Estimated by a model fitted to DFT

[estimated r²SCAN+rVV10] P63/mmc Ti(10-11) on P21/m Ir4Si5(001): W_sep = 4.5 J/m2
[estimated r²SCAN+rVV10] cubic TiCoSb(110) with a rhombohedral LaSb5O12(10-14) overlayer: W_sep = 2.4 J/m2
[estimated r²SCAN+rVV10] tetragonal AlInAs2(001) [zincblende (100)] with a tetragonal MnGa(001) overlayer (remark: this method failed a lab check: work of separation): W_sep = 2 J/m2
[estimated r²SCAN+rVV10] P-3m1 NiTe2(0001) on Fm-3m Rh(100): W_sep = 2.7 J/m2
[estimated r²SCAN+rVV10] orthorhombic TaVO5(101) with a hexagonal WSe2(0001) overlayer: W_sep = 0.2 J/m2
[estimated r²SCAN+rVV10] monoclinic ZnAs2(100) with a rhombohedral Ni3S2(10-11) overlayer (remark: this method failed a lab check: work of separation): W_sep = 1 J/m2
[estimated r²SCAN+rVV10] cubic Rb2O(111) with a monoclinic Ta2O5(100) overlayer: W_sep = 0.6 J/m2
[estimated r²SCAN+rVV10] orthorhombic Sc2Se3(001) with an orthorhombic BaB2Se6(001) overlayer: W_sep = 0.5 J/m2
[estimated r²SCAN+rVV10] Cmcm TaB(010) on C2/m CuAl(10-1): W_sep = 4.1 J/m2
[estimated r²SCAN+rVV10] hexagonal CdS(10-10) with an orthorhombic V3B4(001) overlayer (remark: this method failed a lab check: work of separation): W_sep = 1.9 J/m2
[estimated r²SCAN+rVV10] cubic Li2Se(110) with a tetragonal HfSiS(001) overlayer (remark: this method failed a lab check: work of separation): W_sep = 0.3 J/m2
[estimated r²SCAN+rVV10] cubic AlAs(100) with a rhombohedral KDyS2(0001) overlayer: W_sep = 0.3 J/m2